ML-r²SCAN predicts that KScCo₂O₈ (0001) (P3̄m1) (from the bulk band edges) has a VBM depth below vacuum of 5.59 eV.

ML-HSE gives Pb₆CdWO₁₀ (1 1 1) (C222₁) (from the bulk band edges) a VBM depth below vacuum of 5.63 eV.

ML-r²SCAN gives MgSi₂O₅ (1 1 0) (Pbam) (from the bulk band edges) a VBM depth below vacuum of 8.13 eV.

ML-HSE gives the (3 1 0) face of Na₃O(NO₂) (I4cm) (from the bulk band edges) a VBM depth below vacuum of 3.78 eV.

ML-HSE gives the (010) surface of LuZn2HP2O8 (Cmce) (from the bulk band edges) a VBM depth below vacuum of 8.44 eV.

ML-HSE predicts that the (11-20) surface of LiZnPO4 (R3) (from the bulk band edges) has a VBM depth below vacuum of 9.02 eV.

ML-HSE gives the (011̄2) face of bismuth trifluoride (BiF₃) (R3̄c) (from the bulk band edges) a VBM depth below vacuum of 7.97 eV.

ML-HSE predicts that Ba₃Hf₂O₇ (0 0 1) (Ccce) (from the bulk band edges) has a VBM depth below vacuum of 6.21 eV.

ML-HSE predicts that Ba₃LaBiS₆ (101̄1) (R3̄c) (from the bulk band edges) has a VBM depth below vacuum of 5.25 eV.

ML-HSE gives the (001) surface of C2O10CdCl4N2 (P21/c) (from the bulk band edges) a VBM depth below vacuum of 8.49 eV.

ML-HSE gives the (1 0 0) face of zinc disulfide (ZnS₂) (Pa3̄) (from the bulk band edges) a VBM depth below vacuum of 5.63 eV.

ML-r2SCAN+rVV10 gives the (010) surface of Cs2CaSnTe4 (Fddd) (from the bulk band edges) a VBM depth below vacuum of 4.75 eV.

ML-r2SCAN+rVV10 gives Cs₃Rb₃Sb₂Se₃S₃ (2 0 1) (P2₁3) (from the bulk band edges) a VBM depth below vacuum of 4.03 eV.

ML-HSE gives rhombohedral manganese bismuth selenide (0001) (from the bulk band edges) a VBM depth below vacuum of 5.65 eV.

ML-HSE predicts that cubic perovskite cesium strontium fluoride (2 1 0) (from the bulk band edges) has a VBM depth below vacuum of 7.90 eV.

ML-HSE predicts that the (0 1 0) face of potassium tetrabromoaluminate (KAlBr₄) (P2₁/c) (from the bulk band edges) has a VBM depth below vacuum of 7.83 eV.

ML-r²SCAN predicts that Ni₇Hf(BO₃)₆ (112̄0) (R3̄) (from the bulk band edges) has a VBM depth below vacuum of 6.74 eV.

ML-HSE gives Be₁₅Al₄O₂₁ (0 1 0) (Cm) (from the bulk band edges) a VBM depth below vacuum of 8.04 eV.

ML-HSE gives CuCrHfS₄ (1 1 0) (Imma) (from the bulk band edges) a VBM depth below vacuum of 5.88 eV.

ML-r2SCAN+U gives La₃CuO₆ (1 1 0) (P2/m) (from the bulk band edges) a VBM depth below vacuum of 5.61 eV.

ML-HSE gives the (105) surface of Sr4LaAsSe4 (I4/mmm) (from the bulk band edges) a VBM depth below vacuum of 3.68 eV.

ML-HSE predicts that HgCd₂ZnO₄ (0 0 1) (P1) (from the bulk band edges) has a VBM depth below vacuum of 6.32 eV.

ML-HSE predicts that C₁₂H₈CaN₂O₆ (1 1 1) (P2₁/c) (from the bulk band edges) has a VBM depth below vacuum of 6.93 eV.

ML-r2SCAN+U gives the (111) surface of C4H6MnO6 (P212121) (from the bulk band edges) a VBM depth below vacuum of 5.78 eV.

ML-r2SCAN+U predicts that the (111) surface of Ni2SiO4 (Fd-3m) (from the bulk band edges) has a VBM depth below vacuum of 4.64 eV.

ML-HSE gives the (110) surface of Ca2Ti3O8 (C2/m) (from the bulk band edges) a VBM depth below vacuum of 7.19 eV.

ML-r2SCAN+U gives NiAl₂F₈ (0 0 1) (P2₁/c) (from the bulk band edges) a VBM depth below vacuum of 10.43 eV.

ML-r²SCAN predicts that the (0 0 1) face of zirconyl sulfate (ZrO(SO₄)) (Pnma) (from the bulk band edges) has a VBM depth below vacuum of 8.35 eV.

ML-r²SCAN predicts that CaB₄S₇ (0 1 0) (Pmn2₁) (from the bulk band edges) has a VBM depth below vacuum of 5.85 eV.

ML-HSE predicts that KRbSm₂AlGaH₁₄ (1 1 1̄) (P1̄) (from the bulk band edges) (remark: 4f levels left out) has a VBM depth below vacuum of 5.80 eV.

ML-r²SCAN gives ZnPCrS₄ (1 0 1) (Imma) (from the bulk band edges) a VBM depth below vacuum of 5.09 eV.

ML-HSE predicts that the (10-2) surface of Ca(SHfN)2 (C2/c) (from the bulk band edges) has a VBM depth below vacuum of 5.70 eV.